Surrogate-model predictions

Formula & Space group & Case & Method & Result \\
\hline
Y2O3 & - & W(Y) diffusing via V(Y) in the 0 charge state, bixbyite & ML-r2SCAN & migration enthalpy 3.09 eV \\
CoSi2 & - & Pt_Si with a neighbouring V_Si, fluorite-type & surrogate r2SCAN & kinetic barrier to long-range diffusion 1.91 eV \\
zinc-blende CdTe & - & Mo_Cd + V_Cd complex, q = +2 & estimated r2SCAN & migration energy 1.64 eV \\
ZrO2 & P42/nmc & C migration by the interstitial mechanism, tetragonal, charge +2 & ML-r2SCAN & migration barrier 1.25 eV \\
zinc-blende ZnSe & - & +3 state of Ti in interstitial configuration & ML-predicted r2SCAN & activation energy for migration 1.42 eV \\
SiC & P63mc & vacancy-assisted Ti on C sites (with V_C) in charge state -4, 4H & surrogate r2SCAN & migration energy 3.94 eV \\